a-La-Hf-Al-Y-O (cation ratio La:Hf:Al:Y = 36:35:23:6)
functional: ML-r2SCAN with HSE06's shift
remark: a learned potential made the glass; this method failed a lab check
predicted Tauc gap: 5.58 eV

Na2 Pd1 S4 Sn1 (C2/m), Sn on the S site
functional: ML-HSE06
remark: further charges may be stable
transition level above valence band (0/-1): 1.52 eV

Be2 Ga1 N4 Sb1 (C2/m)
functional: ML-r2SCAN
remark: without LO-TO splitting
top optical phonon: 838 cm⁻¹

Ca3Cd2O5 (C2/m), interstitial O
functional: ML-r2SCAN with HSE06 band edges
remark: further charges may be stable
transition level above valence band (0/-1): 2.51 eV

β-AlIn0.25Ga0.75O3/β-AlGaO3 on β-Ga2O3(001)
functional: an ML model of a dielectric-dependent hybrid + SOC
remark: this method failed a lab check
electron barrier from the first layer into the second: 0.36 eV

amorphous Hf85Al15 oxynitride with 30% N
functional: ML-r2SCAN+rVV10
remark: a learned potential made the glass
density: 9.17 g/cm³

Hf (Im-3m), dilute Ga solute
functional: ML-r2SCAN
heat of solution from its element: -0.62 eV

As1 C1 Mg1 P1 (I2_12_12_1), Mg on the C site, in the growth limit that most favours this defect
functional: ML-r2SCAN+rVV10 with HSE06 band edges
remark: further charges may be stable
formation energy with Fermi level in mid gap: 2.88 eV

Ce1 Hf9 N18 Sr2 Ta2 (I4/mmm), 300 K
functional: ML-r2SCAN
isotopically pure lattice thermal conductivity: 6.5 W/(m K)

Br10 Cl30 Sc21 Y7 (P2_1)
functional: ML-r2SCAN
predicted band gap: 0.47 eV

Al1 B1 Ca1 O4 (Ccc2), Si dopant on a B site, in the growth limit that most favours this defect
functional: ML-r2SCAN with HSE06 band edges
remark: further charges may be stable
formation energy with Fermi level in mid gap: 0.70 eV

Cd2 Mn1 O6 Ta1 (C2)
functional: ML-r2SCAN+U and HSE06
static permittivity: 24.8

amorphous Si15As4Se57Te24
functional: ML-r2SCAN+D3
remark: a learned potential made the glass
predicted gap without tail states: 1.47 eV

two-layer MnSe2
functional: ML-r2SCAN+rVV10
remark: this method failed a lab check
work of separation: 0.316 J/m²

amorphous germanium-phosphorus-tellurium-selenium (38 at.% Ge, 13 at.% P, 24 at.% Te and 25 at.% Se)
functional: ML-r2SCAN+rVV10
remark: a learned potential made the glass
formation energy: 0.00 eV/atom

SrCaFeAu (Amm2)
functional: ML-r2SCAN
plasma frequency: 2.33 eV